{"compound": "CsRb2Cu3As2", "space_group": "R-3m, rhombohedral", "system": "(10-14) facet, from the bulk band edges", "method": "ML-HSE06", "ionisation energy [eV]": 3.1}
{"compound": "hexagonal Zn(0001) grown on monoclinic SrAl4O7(110), lattice match 2", "method": "ML-r²SCAN+rVV10", "remark": "this method failed a lab check", "ideal work of separation [J/m²]": 1.0}
{"compound": "BaSnO3/NaTaO3 heterostructure grown on LaInO3(001)", "method": "an ML model of a dielectric-dependent hybrid with spin–orbit coupling", "remark": "this method failed a lab check", "VBO (BaSnO3 − NaTaO3) [eV]": -0.4}
{"compound": "Gd3LuTa4O16", "space_group": "R-3, rhombohedral", "system": "temperature: 300", "method": "ML-r²SCAN", "average LTC at room temperature excluding isotope scattering, from r2SCAN Boltzmann transport calculations [W/(m K)]": 4}
{"compound": "C6H14Se2Te", "space_group": "P-1, triclinic", "method": "ML-r²SCAN+rVV10", "formation enthalpy [eV per atom]": -0.1}
{"compound": "SbNOF8", "space_group": "P1, triclinic", "method": "ML-r²SCAN", "low-frequency dielectric constant": 4.0}
{"compound": "MgB2/Ge(001)", "method": "ML-r²SCAN with HSE06 band edges", "remark": "this method failed a lab check", "Φ_Bn [eV]": 0.4}
{"compound": "CaLaCuGaO5", "space_group": "Cm, monoclinic", "method": "ML-r²SCAN", "hole effective mass [m_e]": 0.6}